## Ta₃InN₆ in P-31m
ML-DFT (r2SCAN) results
total infrared intensity: 27157 km/mol

## AgGdTeS in R-3m
ML-r²SCAN+rVV10 and r²SCAN results
total infrared intensity: 1340 km/mol